ML estimates for possibly hypothetical materials (not first-principles results)

## cubic GaN(110) on an Au(100) substrate
ML-r2SCAN+rVV10 results
remark: this method failed a lab check
ideal work of separation: 1.59 J/m²

## tetragonal MoO₂(100) on a ZnTe(110) substrate
ML-r2SCAN+rVV10 results
remark: this method failed a lab check
ideal work of separation: 0.30 J/m²

## Ni₃Sn₄(100) on a Ba₄Sb₂O(001) substrate
ML-r2SCAN+rVV10 results
remark: this method failed a lab check
ideal work of separation: 1.40 J/m²

## Pm-3m KMgF3(110) on R3m InGaZnO4(11-20)
ML-r2SCAN+rVV10 results
remark: this method failed a lab check
ideal work of separation: 0.92 J/m²

## SiO₂(001) (P4₁2₁2) on a KBr(100) substrate
ML-r2SCAN+rVV10 results
remark: this method failed a lab check
ideal work of separation: 0.84 J/m²

## Fm-3m ZrO2(110) on R-3c LaAlO3(01-12)
ML-r2SCAN+rVV10 results
remark: this method failed a lab check
ideal work of separation: 2.07 J/m²

## BiOCl(001) on an InP(100) substrate, coincidence cell 2
ML-r2SCAN+rVV10 results
remark: this method failed a lab check
ideal work of separation: 0.38 J/m²

## SiS₂(010) on a MgTe₂(110) substrate, coincidence cell 2
ML-r2SCAN+rVV10 results
remark: this method failed a lab check
ideal work of separation: 0.14 J/m²